Surrogate-model predictions

Formula; Space group; System; Method; Remark; Result
wurtzite GaN; P63mc; Ni at an interstitial site and the S-on-N substitution side by side; ML-estimated HSE06; shallow levels aren't counted; +3/+2 thermodynamic level (from VBM) 0.23 eV
zinc-blende SiC; -; interstitial K next to interstitial N; ML-HSE06; -; binding energy associated with K_i(+1) + N_i(+1) → K_i–N_i(+2) 0.04 eV
polar orthorhombic HfO2; -; 1NN complex of a single Mg atom replacing Hf with O at an interstitial site; ML-estimated HSE06; -; Fermi-level-dependent binding energy at mid-gap -0.19 eV